Estimates, from a fitted model

# ML-estimated refractive index
As6 H6 O5 Se1 = 2.08
CaTiSi2Se7 = 2.81
Mn0.978Fe0.016Mg0.0054Cu0.0006CO3 = 1.77
NaSbS3 (R-3) = 2.40
I3 N5 Zn5 = 2.28
BaCl2C7H2 (No. 15) = 1.82
Ag4 Ge5 Mg6 O18 = 1.85
Cu1 O8 P2 Zn2 = 1.72
ordered Si0.5Sn0.5S2 = 2.30
O12 Rb2 S3 Zn2 (No. 198) = 1.56
Cd1 Na4 P2 = 2.61
FeCuAlF7 = 1.57
B1 Cd1 Nd1 O5 Sr1 = 1.92
I6 Ir1 Rb2 = 2.41
Al0.02In0.98As = 3.49
Hf0.9In0.1Te1.9 = 3.52
K0.85Na0.15F = 1.36
PbBiF7 = 1.69
C1 F1 N3 Nd2 = 2.12
Sr1.88Ba0.12In2O5 = 1.94
Nb0.47Ta0.53BO4 = 2.23
La3 O7 Si1 Tl1 = 2.01
Cl3 Cs3 O14 Pb1 = 1.55
Al1 F3 Na2 O4 Te1 = 1.54